Estimated by a model fitted to DFT

monoclinic HfO2 (P2_1/c, No. 14), Nb–C complex (Nb_Hf–C_i)
functional: surrogate hybrid DFT (HSE06)
remark: shallow levels aren't counted
transition level ε(3+/+) measured from the VBM: 2.67 eV